# Properties predicted by machine learning for known or invented materials

Within ML-r²SCAN, orthorhombic AuCa2Sn3 (No. 69) is found to have an interconnect figure of merit ρλ of 42.5 ×10⁻¹⁶ Ω m².

orthorhombic HfV6Zn5 (No. 65) was studied in ML-r²SCAN, where its interconnect figure of merit ρλ equals 31.3 ×10⁻¹⁶ Ω m².

Within ML-r²SCAN, orthorhombic In5Sc (No. 65) is found to have an interconnect figure of merit ρλ of 12.7 ×10⁻¹⁶ Ω m².

Within ML-r²SCAN, Ca2Zr3CoB4Rh (P3m1) is found to have an interconnect figure of merit ρλ of 26.3 ×10⁻¹⁶ Ω m².

Within ML-r²SCAN, hexagonal GaIn4Ni2Zr3 (No. 174) is found to have an interconnect figure of merit ρλ of 26.6 ×10⁻¹⁶ Ω m².

Within ML-r²SCAN, orthorhombic Ag3Fe6Ge7In3Ti3 (No. 42) is found to have an interconnect figure of merit ρλ of 37.3 ×10⁻¹⁶ Ω m².

Within ML-r²SCAN, hexagonal LaMg6Y2 (No. 191) is found to have an interconnect figure of merit ρλ of 15.9 ×10⁻¹⁶ Ω m².

Y2ScSb2 (P4/mbm) was studied in ML-r²SCAN, where its interconnect figure of merit ρλ equals 37.0 ×10⁻¹⁶ Ω m².

V14Zn9Ga9Cu3Au8 (P-62m) was studied in ML-r²SCAN, where its interconnect figure of merit ρλ equals 34.0 ×10⁻¹⁶ Ω m².

Within ML-r²SCAN, tetragonal CuIn3Mg4 (No. 123) is found to have an interconnect figure of merit ρλ of 9.6 ×10⁻¹⁶ Ω m².

monoclinic Al2Fe4Sc3 (No. 12) was studied in ML-r²SCAN, where its interconnect figure of merit ρλ equals 26.9 ×10⁻¹⁶ Ω m².

Within ML-r²SCAN, orthorhombic BiC4Ti6 (No. 63) is found to have an interconnect figure of merit ρλ of 26.0 ×10⁻¹⁶ Ω m².